ML estimates for real and hypothetical materials (not simulated directly):

With ML-r²SCAN, we obtain for rhombohedral LiPt₂Al₄ (space group R3̄m, No. 166) a plasma frequency ωp of 6.86 eV. Calculations on tetragonal CaCuSi₃ (space group I4mm, No. 107) with ML-r2SCAN, from the Fermi surface yield a mean free-carrier plasma frequency ωpl of 5.59 eV. With ML-r²SCAN, we obtain for hexagonal Zr₃NiIrPdAl₃ (space group P6̄, No. 174) a plasma frequency ωp of 3.18 eV. Calculations on Y6MgCd3Ni9Ru3 (space group I-4m2) with ML-r²SCAN yield a plasma frequency ωp of 2.28 eV. With ML-r²SCAN, we obtain for rhombohedral Ca₃Y₂In₃Ga₃Ag₄ (space group R3m, No. 160) a plasma frequency ωp of 3.10 eV. Calculations on cubic Y₆Zn₂PNi (space group Fm3̄m, No. 225) with ML-r²SCAN yield a plasma frequency ωp of 2.11 eV. With ML-r²SCAN, we obtain for Ca4As2Pt3Rh3 (space group R-3m) a plasma frequency ωp of 3.34 eV. With ML-r²SCAN, we obtain for orthorhombic UZr₂C₃ (space group Fddd, No. 70) an unscreened plasma frequency ωp from the r²SCAN functional of 2.88 eV. With ML-r²SCAN, we obtain for orthorhombic Ba₃Pt₃Ga₈ (space group Immm, No. 71) a plasma frequency ωp of 3.12 eV. Calculations on monoclinic Y₄Ga₅Si₂ (space group P2/m, No. 10) with ML-r²SCAN yield a plasma frequency ωp of 3.70 eV. With ML-r²SCAN, we obtain for Ca3AuN (space group Pm-3m) a plasma frequency ωp of 3.63 eV. With ML-r²SCAN, we obtain for orthorhombic SrMgInAl₂ (space group Imm2, No. 44) a plasma frequency ωp of 4.21 eV.